# Values estimated by a neural network for real and hypothetical materials

Pr4Ni7Ge6 in P21/m | ML-r²SCAN | G: 46 GPa
Ba<sub>3</sub>Te<sub>2</sub>MoO<sub>9</sub> in C2/m | ML-r²SCAN+U | effective mass (holes): 1.8 m0
La<sub>2</sub>BiH<sub>3</sub> in C2/m | ML-HSE | predicted energy band gap: 0.8 eV
Cs<sub>4</sub>BaCaTe<sub>2</sub>S<sub>2</sub> in Cmc2<sub>1</sub> | ML-G0W0 with spin-orbit coupling | predicted energy band gap: 3.7 eV
Ni (100)–ML ZrNCl interface | ML-r²SCAN+rVV10 with HSE06 band edges (remark: this method failed a lab check) | electron barrier height: 0.1 eV
V<sub>3</sub>Pd/6H-SiC (0001) Schottky junction | ML-r²SCAN with HSE06 band edges (remark: this method failed a lab check) | electron barrier height: 0.7 eV
non-crystalline Sc<sub>2</sub>O<sub>3</sub>-doped HfO<sub>2</sub> (6.4 mol% Sc<sub>2</sub>O<sub>3</sub>) | ML-r²SCAN (remark: a learned potential made the glass) | static dielectric constant ε<sub>0</sub>: 19
Ti<sub>3</sub>PoSe<sub>3</sub>O in P2<sub>1</sub>/m | ML-r²SCAN | incompressibility: 39 GPa
non-crystalline Ge<sub>58</sub>Se<sub>34</sub>Hf<sub>8</sub> | ML-r²SCAN+D3 (remark: a learned potential made the glass) | predicted electronic band gap ignoring tail states: 1.4 eV
Rb<sub>8</sub>ThMo<sub>6</sub>O<sub>24</sub> in P-1 | ML-r²SCAN | predicted energy band gap: 4.3 eV
Fr<sub>2</sub>MgTe<sub>2</sub> in Ibam | ML-r²SCAN+rVV10 | average electron effective mass: 0.22 m0
non-crystalline Ge<sub>50</sub>Te<sub>26</sub>As<sub>24</sub> | ML-r²SCAN (remark: a learned potential made the glass) | static dielectric constant ε<sub>0</sub>: 26
crystalline Zn<sub>3</sub>WN<sub>4</sub> on a-ZrO<sub>2</sub> | ML-r²SCAN (remark: a learned potential made the glass) | unrelaxed work of separation: 2.1 J m⁻²
Cmcm YGe(001) on Pm-3m HoTl(110) | ML-r²SCAN+rVV10 (remark: this method failed a lab check) | W<sub>sep</sub>: 1.8 J m⁻²
monolayer WSSe (S side down) on Sb(01-12) | ML-r²SCAN+rVV10 | unrelaxed work of separation W<sub>sep</sub>: 0.3 J m⁻²
Pd<sub>2</sub>IrGa in P4/mmm | ML-r²SCAN | G: 73 GPa